1. BaSi7N10 (Pc), Ba vacancy, in the growth that favours it most: ML-r²SCAN with HSE06 band edges (remark: further charges may be stable) formation energy with the Fermi level at midgap 2.7 eV
2. Rb3NaP2O6Cl2 (P-3m1, No. 164): ML-r2SCAN effective hole mass 6 mₑ
3. SnGe3O8 (P-1), (10-2) surface, from the bulk band edges: ML-r2SCAN IP 8.3 eV
4. a-ZrO2 with an Ir3Ti overlayer, with 4.5 interfacial O atoms per nm²: ML-r2SCAN (remark: a learned potential made the glass; this method failed a lab check) EWF 4.8 eV
5. wurtzite-derived Mg2PN3(100) slab, from the bulk band edges: ML-HSE06 IP 4.2 eV
6. CaTiO3–PbGe0.75Zr0.25O3 heterointerface, pseudomorphic on CaZr0.5Ge0.5O3(001): an ML model of a dielectric-dependent hybrid with spin–orbit coupling (remark: this method failed a lab check) conduction band lineup (PbZr0.25Ge0.75O3 measured from CaTiO3) 0.2 eV
7. MnTi7O16 (Immm, No. 71): ML-HSE06 predicted band gap 2.7 eV
8. Lu2Mg3O6 (Cmc21), Lu migration by the interstitial mechanism, charge: 1, path: the easiest: ML-HSE06 on a learned potential's paths migration energy ΔEm 1.9 eV
9. Ca2CuAu3 (Fmmm, No. 69): ML-r2SCAN predicted band gap 0.0 eV
10. 1L-Bi2Te3/Pt3Sn(111): ML-r²SCAN+rVV10 unrelaxed separation energy per unit area 1.1 J/m2
11. a-Co26Te74: ML-r²SCAN with HSE06's shift (remark: a learned potential made the glass; this method failed a lab check) predicted Eg (Tauc) 1.1 eV
12. Zn5Ga3Al2As5S5 (Pmm2, No. 25): ML-r2SCAN E_f -0.7 eV per atom
13. a-Sn28Te57S15: ML-r²SCAN+rVV10 (remark: a learned potential made the glass) Young's modulus (Y) 23 GPa
14. ZrPd6Al (P4/mmm): ML-r2SCAN unscreened plasma frequency 3.7 eV
15. Ir6Ga2B(111) slab (Fm-3m, No. 225): ML-r²SCAN+rVV10 surface energy γ 2.3 J/m2
16. MgHg2Te3(010) slab (Cmc21, No. 36), from the bulk band edges: ML-r²SCAN+rVV10 IP 5.5 eV
17. AlNb2O6 (P42/mnm, No. 136): ML-PBE0 E_f -2.8 eV per atom
18. Zr4Al5(101) slab (I4/mmm, No. 139): ML-r2SCAN work function 4.0 eV
19. AgZn3GaS5 (P1, No. 1), Pm_Ag, optimal growth conditions for forming the defect: ML-r²SCAN with HSE06 band edges (remark: further charges may be stable) formation energy with the Fermi level at midgap 2.1 eV
20. Nb5InSb3(11-20) slab (P63/mcm, No. 193): ML-r2SCAN work function 4.2 eV
21. ScAs on 3C-SiC(110): ML-r²SCAN with HSE06 band edges (remark: this method failed a lab check) ΦBn 0.6 eV
22. Pm-3m YPt3(111) on P21/m ZrSe3(001), fit 2: ML-r²SCAN+rVV10 with HSE06 band edges (remark: this method failed a lab check) ΦBn 0.1 eV
23. Ba5Al5Bi (P-3m1): ML-r2SCAN predicted band gap 0.0 eV
24. MgS(100)/cubic C(110), fit 2: ML-r²SCAN+rVV10 with HSE06 band edges valence band lineup (MgS measured from C) -0.6 eV
25. Ti3NiZn2 (P4/mmm, No. 123): ML-r2SCAN unscreened plasma frequency 3.0 eV
26. Na3Sc3Pt2S8 (R-3, No. 148): ML-r2SCAN electron effective mass 0.8 mₑ
27. ScCu on AlSb(001): ML-r2SCAN interfacial energy σ -0.2 J/m2
28. AlB3O6(10-11) slab (P63/mmc, No. 194): ML-r2SCAN surface energy γ 0.7 J/m2
29. Mg3Y2O6(12-32) slab (R-3c, No. 167): ML-r2SCAN surface energy γ 1.2 J/m2
30. Sc(0001) on La2O3(0001): ML-r²SCAN+rVV10 (remark: this method failed a lab check) interface separation energy 1.7 J/m2
31. Bi6ZnSn2O14 (P3, No. 143): ML-r2SCAN electron effective mass 0.8 mₑ
32. Mn6Ga2N(10-10) slab (P-3m1, No. 164): ML-r2SCAN work function 4.4 eV